ML-HSE06 with spin-orbit coupling where it matters, over all directions gives Sr₃Ge₂As₄ (space group C2/c, No. 15) an electron effective mass m* of 0.39 m₀.

ML-r²SCAN+rVV10 predicts that Na₆CaTe₃ (space group P4/nmm, No. 129) has a predicted VBM–CBM gap of 0.00 eV.

ML-HSE predicts that a Sn monovacancy in ordered Sn₀.₃₁₂₅Si₀.₆₈₇₅ (space group P1, No. 1) (remark: further charges may be stable) has an E(+1/0) - E_VBM of 0.08 eV.

ML-r²SCAN gives Li₂In₂Sb₂Pd₁₃Rh₃ (space group C2/m, No. 12) a compression modulus of 157 GPa.

ML-r²SCAN+rVV10 gives melt-quenched amorphous P₁₇.₃Mg₁₆.₂W₁.₈O₆₄.₇ (remark: a learned potential made the glass) a formation energy E_f of -2.72 eV atom⁻¹.

ML-r²SCAN+rVV10 predicts that melt-quenched amorphous InLaSbSe (atomic ratio In:La:Sb:Se = 35:19:11:35) (remark: a learned potential made the glass) has a density ρ of 6.00 g cm⁻³.

ML-r²SCAN+U gives Li₂Sc₂FeNi₅MoO₁₃ (space group C2, No. 5) a ΔE_f of -2.07 eV atom⁻¹.

ML-HSE06 + SOC gives the junction between In₀.₆₂₅Ga₀.₃₇₅As₀.₁₈₇₅P₀.₈₁₂₅ and AlAs₀.₅Sb₀.₅ on GaAs(001) (remark: this method failed a lab check) a valence band offset (In₀.₆₂₅Ga₀.₃₇₅As₀.₁₈₇₅P₀.₈₁₂₅ relative to AlAs₀.₅Sb₀.₅) of -0.51 eV.